Surrogate-model predictions for known or invented materials (not simulated directly).

formula & symmetry & method & result \\
\hline
GaSb (110)/YCrO3 (001) heterointerface, lattice match 2 & - & ML-r2SCAN+rVV10 with HSE06 band edges & VBM of GaSb relative to YCrO3 2.43 eV \\
Y2Mn4CuB4 & C2/m & ML-r2SCAN & intrinsic resistivity at 300 K 91 μΩ·cm \\